# Properties predicted by machine learning for known or invented materials (not calculations)

With ML-r²SCAN, we obtain for Na8OsO6 in P-1 (at 300 K) an isotopically pure lattice thermal conductivity of 2.52 W/mK.
With ML-r²SCAN, we obtain for V12Pt3Ga in Pmmm a ρ(300 K) of 124 μΩ cm.